Machine-learning estimates, not calculations

At the ML-estimated r2SCAN+rVV10 level, Pnma Ru2Si(001) on Pnna GeAsSe(001) (remark: this method failed a lab check: work of separation) shows a W_sep of 1.5 J m-2.

According to ML-estimated r2SCAN+rVV10, HoAs(100) [Fm-3m] on TaBO4(110) [I4_1/amd] (remark: this method failed a lab check: work of separation) has a W_sep of 0.9 J m-2.

At the ML-estimated r2SCAN+rVV10 level, Pt(110) [Fm-3m] on Y2C3(100) [I-43d] shows a W_sep of 4.4 J m-2.

At the ML-estimated r2SCAN+rVV10 level, PdCoO2(01-15) [R-3m] on CdS(0001)B [P6_3mc] (remark: this method failed a lab check: work of separation) shows a W_sep of 1.7 J m-2.

According to ML-estimated r2SCAN+rVV10, W(100) [Im-3m] on YB2(11-20) [P6/mmm] has a W_sep of 4.3 J m-2.

According to ML-estimated r2SCAN+rVV10, P42/mnm TiO2(100) on Immm RbO(011) has a W_sep of 0.5 J m-2.

According to ML-estimated r2SCAN+rVV10, TiGa3(101) [I4/mmm] on VIr3(100) [Pm-3m] has a W_sep of 4.7 J m-2.

At the ML-estimated r2SCAN+rVV10 level, Pb(111) bonded to VC(110) (remark: this method has passed no lab check, and failed one on pairs that react) shows a W_sep of 2 J m-2.

According to ML-estimated r2SCAN+rVV10, SrSn2As2(0001) [R-3m] on KNdS2(0001) [R-3m] (remark: this method failed a lab check: work of separation) has a W_sep of 0.3 J m-2.

At the ML-estimated r2SCAN+rVV10 level, ZrN(100) [Fm-3m] on MoB(001) [I4_1/amd] shows a W_sep of 3.7 J m-2.

At the ML-estimated r2SCAN+rVV10 level, YGe3(021) [Cmcm] on CdF2(110) [Fm-3m] (remark: this method failed a lab check: work of separation) shows a W_sep of 0.9 J m-2.

At the ML-estimated r2SCAN+rVV10 level, CoSn2(110) [I4/mcm] on CaCd2P2(10-11) [P-3m1] (remark: this method failed a lab check: work of separation) shows a W_sep of 0.9 J m-2.

According to ML-estimated r2SCAN+rVV10, Hf5Al3N(10-10) [P6_3/mcm] on MgAu(110) [Pm-3m] has a W_sep of 2.7 J m-2.

According to ML-estimated r2SCAN+rVV10, P4/nmm SrTiN2(001) on Pnma LaRhO3(001) has a W_sep of 1.3 J m-2.

According to ML-estimated r2SCAN+rVV10, NdCd(111) [Pm-3m] on Dy(0001) [P6_3/mmc] has a W_sep of 2.1 J m-2.

At the ML-estimated r2SCAN+rVV10 level, Re(10-10) [P6_3/mmc] on PbTiO3(210) [P4mm] (remark: this method failed a lab check: work of separation) shows a W_sep of 2.3 J m-2.

At the ML-estimated r2SCAN+rVV10 level, K2O(110) [Fm-3m] on Ge(110) [Fd-3m] shows a W_sep of 1.3 J m-2.

At the ML-estimated r2SCAN+rVV10 level, SrTl(111) [Pm-3m] on Na2Te(111) [Fm-3m] (remark: this method failed a lab check: work of separation) shows a W_sep of 0.5 J m-2.

According to ML-estimated r2SCAN+rVV10, SnF3(100) [Fm-3m] on CaCl2(100) [Pnnm] has a W_sep of 0.4 J m-2.

According to ML-estimated r2SCAN+rVV10, Pt3Te4(0001) [R-3m] on Ni3Sn4(20-1) [C2/m] has a W_sep of 1.1 J m-2.

According to ML-estimated r2SCAN+rVV10, Na(110) bonded to Ta-ended Ta2N(10−11) (remark: this method has passed no lab check, and failed one on pairs that react) has a W_sep of 1.6 J m-2.

At the ML-estimated r2SCAN+rVV10 level, ZnIn2Se4(100) [I-4] on AgAlS2(101) [I-42d] shows a W_sep of 0.7 J m-2.

According to ML-estimated r2SCAN+rVV10, LaCu2(10-11) [P6/mmm] on La2Si2O7(001) [P2_1/c] (remark: this method failed a lab check: work of separation) has a W_sep of 1.1 J m-2.

According to ML-estimated r2SCAN+rVV10, Au(100) [Fm-3m] on HfO2(100) [P4_2/nmc] (remark: this method failed a lab check: work of separation) has a W_sep of 1 J m-2.

According to ML-estimated r2SCAN+rVV10, V3Ge(100) [Pm-3n] on ThRh3(100) [Pm-3m] has a W_sep of 5.5 J m-2.

According to ML-estimated r2SCAN+rVV10, Pnma ZrPtGe(001) on P-6c2 BaTiSi3O9(0001) (remark: this method failed a lab check: work of separation) has a W_sep of 2.2 J m-2.

According to ML-estimated r2SCAN+rVV10, Ti3InN(100) [Pm-3m] on LaZn5(10-10) [P6/mmm] has a W_sep of 2.7 J m-2.

According to ML-estimated r2SCAN+rVV10, Si(111) [Fd-3m] on Ca2AsI(0001) [R-3m] has a W_sep of 0.7 J m-2.

At the ML-estimated r2SCAN+rVV10 level, Pnma MgB4(101) on Immm Na2PtO2(001) shows a W_sep of 1.7 J m-2.

At the ML-estimated r2SCAN+rVV10 level, InPO4(011) [Cmcm] on AlGaN2(100) [Pmc2_1] [wurtzite (11-20)] shows a W_sep of 1.5 J m-2.

According to ML-estimated r2SCAN+rVV10, P4/mmm Sr2Nb5O9(001) on P21/m TiS3(001) (remark: this method failed a lab check: work of separation) has a W_sep of 1.2 J m-2.

According to ML-estimated r2SCAN+rVV10, NaO(10-10) [P-62m] on Mg2Ge(110) [Fm-3m] has a W_sep of 1.4 J m-2.